Estimates, from a fitted model

For each compound: ML-estimated Debye temperature θ_D [kelvins]; ML-estimated linear expansion coefficient [10⁻⁶/K]; ML-estimated enthalpy of formation [eV per atom]; ML-estimated volume per atom V₀ [Å³]
Fe<sub>0.45</sub>Ni<sub>0.55</sub> | 425 11.6 -0.06 11.49
Ge1 Sb2 Zn1 | 259 7.6 -0.08 28.1
As2 Be1 Ge1 | 410 6.2 -0.21 19.59
Ba<sub>0.92</sub>Ni<sub>4</sub>Sb<sub>10.12</sub>Ge<sub>1.88</sub> | 261 13.1 -0.30 22.8
CuSi | 431 13.0 -0.04 14.02
Co<sub>0.95</sub>Rh<sub>0.05</sub> | 440 12.5 0.00 11.27
Ir<sub>0.9</sub>Mo<sub>0.1</sub> | 410 6.5 -0.12 14.20
V<sub>0.8</sub>Co<sub>0.2</sub> | 435 8.8 -0.12 13.05